Surrogate-model predictions for known or invented materials

[ML-r2SCAN] Cu₂WTe₄ [I4̄2m], Vac_Cu (q = 0), Cu-rich: defect formation energy = 1.08 eV
[ML-r2SCAN] I₃SnP₇ [P2₁/m], Vac_I (q = 0), I-rich: defect formation energy = 1.72 eV